| Crystal | Method | Remark | Work of separation [J/m^2] |
|---|---|---|---|
| CoAl(110) coating on rock salt-structured CaO(001) | ML-r2SCAN+rVV10 | this method failed a lab check | 0.88 |
| V(110) on WB(110) (α-MoB structure) | ML-r2SCAN+rVV10 | this method failed a lab check | 5.13 |
| Tl(0001) coating on CuAl2-structured Mo2B(101) | ML-r2SCAN+rVV10 | this method failed a lab check | 2.12 |
| Pt(111) coating on WSi-ended W5Si3-structured W5Si3(110) | ML-r2SCAN+rVV10 | this method failed a lab check | 5.29 |
| Nb(110) on YAlO3(001) (orthorhombic perovskite structure) | ML-r2SCAN+rVV10 | this method failed a lab check | 2.05 |
| Tl(0001) coating on zircon-structured ZrSiO4(101) | ML-r2SCAN+rVV10 | this method failed a lab check | 0.70 |
| NiAl(110) coating on CrB-structured TaB(101) | ML-r2SCAN+rVV10 | this method failed a lab check | 3.60 |
| Ce(001) coating on lithium niobate-structured LiNbO3(11−20) | ML-r2SCAN+rVV10 | this method failed a lab check | 2.23 |
| Sn(100) coating on anti-rutile-structured Ti2N(111) | ML-r2SCAN+rVV10 | this method failed a lab check | 1.90 |
| Ni(111) coating on B-ended rhenium diboride-structured ReB2(0001) | ML-r2SCAN+rVV10 | this method failed a lab check | 3.79 |
| Cu(111) coating on Ti-ended Mn5Si3-structured Ti5Si3(0001) | ML-r2SCAN+rVV10 | this method failed a lab check | 3.14 |
| Ag(111) on S-ended Ti2SC(0001) (211 MAX structure) | ML-r2SCAN+rVV10 | this method failed a lab check | 1.49 |
| RuAl(110) coating on FeSi-structured RhSi(001) | ML-r2SCAN+rVV10 | this method failed a lab check | 3.69 |
| Ag(001) coating on fluorite-structured CoSi2(110) | ML-r2SCAN+rVV10 | this method failed a lab check | 2.34 |
| CoAl(110) coating on B-ended aluminium diboride-structured VB2(0001) | ML-r2SCAN+rVV10 | this method failed a lab check | 4.11 |
| Al(111) on BaWO4(001) (scheelite structure) | ML-r2SCAN+rVV10 | this method failed a lab check | 0.57 |